Output of a DFT surrogate for known or invented materials (not first-principles results).

According to ML-r2SCAN meta-GGA, the (110) facet of V3Zn (space group No. 223) has a work function of 4.12 eV.
According to ML-RPBE, the (010) surface of Hf3ThAl (space group Pmn21) has a RPBE-calculated hydrogen adsorption energy ΔE_H* of -0.82 eV.
At the ML-r2SCAN meta-GGA level, Ba(OCN)F (space group Pnma) shows a high-frequency relative permittivity of 2.76.
According to ML-r2SCAN meta-GGA, the (100) facet of BaThSi2 (space group No. 15) has a work function of 2.19 eV.
According to ML-r2SCAN+rVV10, double-layer PbAs2S4 (remark: this method failed a lab check) has an interlayer separation energy of 0.296 J/m2.
At the ML-r2SCAN+rVV10 with HSE06 band edges level, tetragonal BST50 (100) [perovskite (110)] deposited on rhombohedral silver indium oxide (01-12) shows a valence band offset E_v(BaSrTi2O6) − E_v(AgInO2) of -1.03 eV.
At the ML-r2SCAN meta-GGA level, Ba2CuGe (space group No. 160) shows an unscreened plasma frequency of 2.22 eV.
At the ML-r2SCAN+rVV10 level, monolayer ZrSe2 on Bi(0001) shows an unrelaxed separation energy per unit area of 0.33 J/m2.
At the ML model of a dielectric-dependent hybrid + SOC level, the strontium titanate/silver tantalate heterojunction (substrate: AgTa0.25Nb0.75O3(001)) (remark: this method failed a lab check) shows a valence band offset E_v(SrTiO3) − E_v(AgTaO3) of -0.27 eV.
According to ML-r2SCAN with HSE06's shift, amorphous Si80Ni20 oxynitride with 17% N (remark: a learned potential made the glass; this method failed a lab check) has an estimated optical band gap (Tauc) of 4.79 eV.
According to ML-r2SCAN meta-GGA, the Ti3Sb/β-Ga2O3 (001) interface has an interface energy of -3.22 J/m2.
According to ML-r2SCAN meta-GGA, Sb2O3 (space group Pccn) has an effective hole mass of 1.31 m₀.
At the ML-RPBE level, the (10-2) surface of Zn2SnSe3 (space group P21) shows a RPBE-calculated nitrogen adsorption energy ΔE_N* of 2.13 eV.
According to ML-r2SCAN meta-GGA, the (210) facet of TaCuSi (space group No. 62) has a work function of 4.67 eV.
At the ML-r2SCAN+rVV10 with HSE06 band edges level, interstitial H in V2O5 (space group Pmmn) (remark: further charges may be stable) shows a charge-state transition level (1+/0) referenced to the VBM of 2.65 eV.
According to an ML model of a learned potential, Sb5Te95 glass (at.%) has a density of 5.97 g cm⁻³.
According to ML-r2SCAN+rVV10, a tetragonal Zr2Ni (110)/cubic lanthanum phosphide (100) junction (remark: this method failed a lab check) has a work of interfacial separation of 2.34 J/m2.
According to ML-r2SCAN meta-GGA, MgZrN2 (space group No. 141) has a shear modulus of 145 GPa.
According to ML-HSE06 hybrid DFT, KZr(CO3)(PO4) (space group P21) has an estimated band-gap energy of 6.26 eV.
According to ML-r2SCAN meta-GGA, Hf3VPoSb3 (space group No. 225) has an electron-phonon resistivity at 300 K of 58 μΩ cm.
According to ML-r2SCAN meta-GGA, Si0.77Al0.09Sr0.09Ti0.05O1.624N0.161 glass (remark: a learned potential made the glass) has an estimated E_gap (incl. tail states) of 2.86 eV.
According to ML-r2SCAN+rVV10, amorphous Bi50Al50 oxide (remark: a learned potential made the glass) has a Young modulus of 74 GPa.
At the ML-r2SCAN+rVV10 level, amorphous Si49Te35Se16 (remark: a learned potential made the glass) shows a Young modulus of 28.1 GPa.
According to ML-HSE06 + SOC, the zinc selenide/In0.0625Al0.9375As0.625P0.375 heterojunction (substrate: GaAs(001)) (remark: this method failed a lab check) has a conduction band offset E_c(In0.0625Al0.9375As0.625P0.375) − E_c(ZnSe) of 0.01 eV.